Machine-learning estimates, not calculations

* Zr2Si(101) [I4/mcm] on BPO4(100) [I-4]: ML-estimated r²SCAN+rVV10 (remark: this method failed a lab check: work of separation) work of interfacial separation 0.89 J/m^2
* La(111)/rock salt-type NbC(110) interface: ML-estimated r²SCAN+rVV10 (remark: this method has passed no lab check, and failed one on pairs that react) work of separation (WoS) 3.84 J/m^2
* Fe(110)/shcherbinaite-type V2O5(001) interface: ML-estimated r²SCAN+rVV10 (remark: this method failed a lab check: a work of adhesion's change between two substrates) work of separation (WoS) 1.58 J/m^2
* Na(110) [Im-3m] on PbSe(100) [Fm-3m]: ML-estimated r²SCAN+rVV10 (remark: this method failed a lab check: work of separation) work of interfacial separation 0.63 J/m^2
* FePt(001) [P4/mmm] on TiPtSn(100) [F-43m]: ML-estimated r²SCAN+rVV10 (remark: this method failed a lab check: work of separation) work of interfacial separation 3.79 J/m^2
* Co(0001) [P63/mmc] on BiSe2(100) [C2/m]: ML-estimated r²SCAN+rVV10 (remark: this method failed a lab check: work of separation) work of interfacial separation 2.32 J/m^2
* LaCd(100) [Pm-3m] on Mo2N(101) [I41/amd]: ML-estimated r²SCAN+rVV10 work of interfacial separation 3.33 J/m^2
* I4/mmm In(101) on F-43m ScPtSb(110): ML-estimated r²SCAN+rVV10 (remark: this method failed a lab check: work of separation) work of interfacial separation 1.42 J/m^2